A fitted model's guesses for real and hypothetical materials (not first-principles results):

Lu2IrB2 (space group P4/mbm) / ML-DFT-r2SCAN / formation energy -0.76 eV/atom
a-Hf$_{0.7}$Tb$_{0.3}$O$_{1.85}$/4H-SiC interface / ML-r²SCAN with hybrid band edges (remark: a learned potential made the glass; this method failed a lab check; 4f levels left out) / CBO (Hf$_{0.7}$Tb$_{0.3}$O$_{1.85}$ relative to 4H-SiC) 0.64 eV
K$_3$RbAu$_2$P$_2$ (space group Pm, #6) / ML-r²SCAN+rVV10 / m$_h$* 2.61 m0
chalcopyrite MgGeP$_2$, oxygen-for-phosphorus substitution / ML-DFT-HSE06 (remark: further charges may be stable) / ε(+/0) − E$_v$ 0.65 eV
MnCu$_4$MoPt$_2$O$_2$F$_6$ (space group Cmmm, #65) / ML-r²SCAN+U / electron effective mass m* 0.81 m0
(103)-oriented HgZnTi$_2$Sb$_4$ surface (space group I-4, #82) / ML-r²SCAN+rVV10 / IP 4.72 eV
Rb$_2$PbP$_2$O$_7$ (space group C2/c, #15), silicon-for-phosphorus substitution / ML-DFT-HSE06 (remark: further charges may be stable) / ε(0/-) − E$_v$ 1.17 eV
BaTa2O6 (space group P-31m), (10-11) surface / ML-DFT-r2SCAN / E$_{surf}$ 0.66 J m⁻²